Machine-learning estimates, not calculations

* diamond-cubic carbon, vacancy-mediated barium diffusion on the carbon sublattice, q = -4: surrogate r2SCAN meta-GGA migration barrier 8.32 eV
* cuprite (dicopper oxide), vanadium in an interstitial position paired with chlorine replacing oxygen: estimated HSE06 hybrid DFT pair binding energy (EF = Ev + Eg/2, positive if bound) 0.66 eV
* bixbyite yttrium(III) oxide, chlorine interstitial migration, q = +1: surrogate HSE06 hybrid DFT migration barrier 1.82 eV
* α-quartz silicon(IV) oxide, copper interstitial migration, q = 0: surrogate r2SCAN meta-GGA migration barrier 0.14 eV
* InGaZnO₄ (indium gallium zinc oxide) in P2/m, nearest-neighbor Liᵢ–Ti_Ga pair, long-range-ordered alloy: surrogate HSE06 hybrid DFT pair binding energy (Ti_Ga• + Liᵢ• ⇌ (Ti_Ga-Liᵢ)••, positive if bound) -0.3 eV
* theta-aluminium oxide, nearest-neighbor K_Al–I_O pair: estimated HSE06 hybrid DFT (remark: shallow levels aren't counted) (0/−1) thermodynamic transition level above the valence band edge 2.18 eV
* HfZrO₄ (hafnium zirconate) in Pc, nearest-neighbor Hᵢ–Ag_Hf pair, long-range-ordered alloy: ML-estimated HSE06 hybrid DFT pair binding energy (neutral defects, positive if bound) 5.18 eV
* HfO₂ (hafnium dioxide) in Pca2₁, nearest-neighbor Nᵢ–Li_Hf pair: surrogate HSE06 hybrid DFT pair binding energy (Li_Hf′′ + Nᵢ•• ⇌ (Li_Hf-Nᵢ)×, positive if bound) 3.3 eV
* 3C-carborundum, vacancy-mediated tungsten diffusion on the silicon sublattice, q = +3: ML-estimated HSE06 hybrid DFT migration barrier 5.7 eV
* wurtzite AlN in P63mc, Si on Al's site next to interstitial K: surrogate HSE06 hybrid DFT pair binding energy (n-type limit, EF = Ec, positive if bound) 1.33 eV
* monoclinic gallia, nearest-neighbor Mo_Ga–Cl_O pair: ML-predicted HSE06 hybrid DFT pair binding energy (neutral defects, positive if bound) 0.02 eV
* cubic zinc(II) sulfide, nearest-neighbor Hᵢ–Se_S pair: ML-estimated HSE06 hybrid DFT pair binding energy (Se_S× + Hᵢ′ ⇌ (Se_S-Hᵢ)′, positive if bound) 0.22 eV
* alpha-quartz germanium oxide, nearest-neighbor Cuᵢ–Be_Ge pair: ML-estimated HSE06 hybrid DFT pair binding energy (EF = Ev + Eg/2, positive if bound) 2.7 eV
* CuAu-I ordered As₂GaIn in P4̄m2, nearest-neighbor Nb_In–Ag_Ga pair, long-range-ordered alloy: ML-predicted HSE06 hybrid DFT pair binding energy (Ag_Ga′′ + Nb_In•• ⇌ (Ag_Ga-Nb_In)×, positive if bound) 1.07 eV
* Ge (germanium), nearest-neighbor O_Ge–Bi_Ge pair: ML-predicted HSE06 hybrid DFT pair binding energy (Bi_Ge• + O_Ge′′ ⇌ (Bi_Ge-O_Ge)′, positive if bound) 1.61 eV
* wurtzite beryllium monoxide, nearest-neighbor Niᵢ–La_Be pair: ML-estimated HSE06 hybrid DFT pair binding energy (neutral defects, positive if bound) 1.53 eV
* ZnSe (zinc monoselenide), vacancy-mediated tellurium diffusion on the selenium sublattice, q = +2: estimated r2SCAN meta-GGA migration barrier 1.88 eV
* Si₂N₂O (disilicon dinitride oxide) in Cmc2₁, vanadium in an interstitial position paired with hydrogen in an interstitial position: ML-HSE06 hybrid DFT pair binding energy (neutral defects, positive if bound) 3.14 eV
* Si in Fd-3m, C migration by the vacancy mechanism, diamond-cubic, on Si's site, paired with a vacancy of Si, charge -1: ML-predicted r2SCAN meta-GGA migration barrier 2.5 eV
* rhombohedral lithium metatantalate, vanadium interstitial migration, q = +3: surrogate HSE06 hybrid DFT migration barrier 1.76 eV
* GaN (gallium mononitride), nearest-neighbor Ba_Ga–Al_Ga pair: estimated HSE06 hybrid DFT pair binding energy (Al_Ga× + Ba_Ga• ⇌ (Al_Ga-Ba_Ga)•, positive if bound) 0.22 eV
* CdTe (cadmium(II) telluride), nearest-neighbor Nᵢ–Fe_Cd pair: ML-predicted HSE06 hybrid DFT pair binding energy (p-type limit, EF = Ev, positive if bound) 0.31 eV
* cubic scandium(III) oxide, nearest-neighbor Zr_Sc–Lu_Sc pair: ML-estimated HSE06 hybrid DFT pair binding energy (Lu_Sc× + Zr_Sc′ ⇌ (Lu_Sc-Zr_Sc)′, positive if bound) 0.14 eV
* h-boron nitride in P6₃/mmc, nearest-neighbor K_B–Cd_B pair: estimated HSE06 hybrid DFT (remark: shallow levels aren't counted) (0/−1) thermodynamic transition level above the valence band edge 1.85 eV
* AlAs (aluminium arsenide), nearest-neighbor Mg_Al–Ga_Al pair: ML-HSE06 hybrid DFT pair binding energy (n-type limit, EF = Ec, positive if bound) 0 eV
* monoclinic zirconium oxide, nearest-neighbor W_Zr–Nb_Zr pair: ML-estimated HSE06 hybrid DFT (remark: shallow levels aren't counted) (+3/+2) thermodynamic transition level below the conduction band edge 2.36 eV
* β-Si3N4 in P63/m, C on N's site next to Sn on Si's site: surrogate HSE06 hybrid DFT (remark: shallow levels aren't counted) (0/−1) thermodynamic transition level above the valence band edge 2.06 eV
* ZnO (zinc monoxide), nearest-neighbor Na_Zn–C_O pair: ML-estimated HSE06 hybrid DFT (remark: shallow levels aren't counted) (+1/0) thermodynamic transition level above the valence band edge 1.48 eV
* GaAs (gallium monoarsenide), nearest-neighbor Ga_As–Ca_Ga pair: ML-HSE06 hybrid DFT pair binding energy (Ca_Ga′ + Ga_As• + h⁺ ⇌ (Ca_Ga-Ga_As)•, positive if bound) 0.85 eV
* hexagonal lanthanum(III) oxide, nearest-neighbor W_La–Si_La pair: ML-estimated HSE06 hybrid DFT pair binding energy (Si_La• + W_La′ ⇌ (Si_La-W_La)×, positive if bound) 0.64 eV
* bixbyite In2O3 in Ia-3, Ba on In's site next to interstitial F: estimated HSE06 hybrid DFT pair binding energy (neutral defects, positive if bound) 0.89 eV
* tetragonal strontium titanium oxide, nickel interstitial migration, q = +2: ML-predicted HSE06 hybrid DFT migration barrier 2.02 eV